Rough figures, taken from calculations and perturbed at random

Calculations on Si incorporated on the Hf sublattice neighboring Lu incorporated on the Hf sublattice (SiHf–LuHf) in monoclinic HfO2 [P21/c, monoclinic] with approximate HSE06 (remark: some electrons of Lu_Hf–Si_Hf(-2) may be the host's own; some electrons of Lu_Hf–Si_Hf(-3) may be the host's own) yield a transition level above valence band (-2/-3) of 5.12 eV.

Calculations on an oxygen divacancy (VO–VO) in theta-Al2O3 with approximate HSE06 (remark: at or just beyond a band edge in HSE06) yield a transition level above valence band (-1/-2) of 6.54 eV.